Estimated by a model fitted to DFT

rock-salt MgO, Se at an O site next to Zr substituting for Mg
functional: ML-predicted HSE06
binding energy of the pair in charge state +4: -1.38 eV

cubic Y2O3, F on O's site next to interstitial Mn
functional: ML-estimated HSE06
remark: shallow levels aren't counted
transition level for +1/0 relative to the VBM: 4.65 eV

alpha-Al2O3 in R-3c, Ge occupying one Al site in the first coordination shell of an extra Ni atom between lattice sites
functional: surrogate HSE06
pair binding energy for a Fermi level at the conduction band's bottom: 1.35 eV

GaAs, interstitial Fe atoms carrying total charge +3, zinc-blende
functional: surrogate HSE06
energy barrier for diffusion (excluding formation): 0.91 eV

Cu2O, +1 state of the Mn interstitial, cuprite
functional: ML-estimated r2SCAN
migration enthalpy: 0.55 eV

2H-MoS2 in P63/mmc, single C atom replacing S directly beside Si occupying one Mo site
functional: ML-HSE06
remark: shallow levels aren't counted
transition level above valence band (-1/-2): 0.95 eV

rutile TiO2, sodium on the titanium site next to a zirconium atom occupying a titanium site
functional: estimated HSE06
E_B (neutral): 0.13 eV

monoclinic ZrO2, Co interstitial adjacent to substitutional Cd on the Zr site
functional: ML-estimated HSE06
remark: shallow levels aren't counted
-1/-2 charge-state transition energy above the VBM: 4.33 eV

wurtzite GaN in P63mc, C on Ga's site next to interstitial O
functional: estimated HSE06
remark: shallow levels aren't counted
+2/+1 charge-state transition energy above the VBM: 0.26 eV

orthorhombic Si2N2O, one Y atom in place of a host Si atom directly beside Zr occupying one Si site
functional: estimated HSE06
binding energy for all-neutral constituents: 0.44 eV

polar orthorhombic HfO2, Mn at an interstitial site directly beside the P_Hf substitutional defect
functional: ML-predicted HSE06
pair binding energy at total charge -6: 0.65 eV

zinc-blende CdTe, nearest-neighbour configuration of Hf substituting for Cd and F on the Te sublattice
functional: ML-estimated HSE06
remark: shallow levels aren't counted
transition level above valence band (+1/-1): 1.51 eV

SiC in F-43m, Zn on the Si site paired with a Si vacancy in the -1 charge state, 3C
functional: ML-r2SCAN
migration barrier: 4.03 eV

InP, C_P–V_P pair in charge state 0, zinc-blende
functional: surrogate HSE06
migration barrier: 2.19 eV

crystalline InGaZnO4, with Ga and Zn ordered in rows, interstitial O atom paired with the Br_O substitutional defect at nearest-neighbour distance
functional: surrogate HSE06
binding energy (positive if they attract) (Br_O(+1) + O_i(0) → Br_O–O_i(+1)): 0.04 eV

cubic BN, P_N substitution paired with Si in place of one N atom
functional: estimated HSE06
remark: shallow levels aren't counted
energy of the 0/-1 transition above the valence band top: 2.61 eV

C in Fd-3m, cadmium hopping via vacancies, diamond-cubic, on C's site, paired with a vacancy of C, charge +2
functional: surrogate r2SCAN
kinetic barrier to long-range diffusion: 8.48 eV

rutile GeO2, N_i defect paired with one Mo atom in place of a host Ge atom at nearest-neighbour distance
functional: ML-predicted HSE06
binding energy (positive if they attract) (Mo_Ge(+1) + N_i(0) → Mo_Ge–N_i(+1)): 1.51 eV

Si in Fd-3m, F(Si) diffusing via V(Si) [-1], diamond-cubic
functional: ML-estimated r2SCAN
migration barrier: 1.87 eV

wurtzite ZnO in P63mc, Sn_Zn substitutional defect and one Ga atom in place of a host Zn atom on neighbouring sites
functional: surrogate HSE06
remark: shallow levels aren't counted
thermodynamic charge transition level (+3/+2) from the valence band: 1.96 eV

rutile SnO2, magnesium substituting for tin next to a scandium atom occupying a tin site
functional: ML-estimated HSE06
binding energy (positive if they attract) (between neutral defects): 1.23 eV

YF3 in Pnma, interstitial antimony diffusion, orthorhombic, charge +1
functional: surrogate r2SCAN
migration barrier: 0.88 eV

bixbyite In2O3, substitutional Mo on the In site and substitutional Li on the In site side by side
functional: ML-predicted HSE06
complex binding energy, Li_In(-2) + Mo_In(+2) → Li_In–Mo_In(0): 1.83 eV

BeO in P63mc, interstitial Pt atoms in charge state 0, wurtzite
functional: estimated HSE06
activation energy for migration: 0.86 eV